ML estimates for materials that may not exist (not calculations):

CaAg2O2 in I41/amd
functional: ML-hybrid DFT (HSE06)
high-frequency dielectric constant ε∞: 5.19

LaCd3(SiP2)2F5 in No. 8
functional: ML-DFT (r2SCAN)
high-frequency dielectric constant ε∞ (r2SCAN): 6.21